Surrogate-model predictions

formula  symmetry  case  method  binding energy of the complex (neutral defects, energy released on pairing) [eV]
diamond cubic elemental silicon  Fd-3m, cubic  Cl_Si–Ge_Si center  estimated HSE06  0.28
wurtzite GaN  P63mc  Zn on Ga's site next to interstitial Mn  estimated HSE06  2.99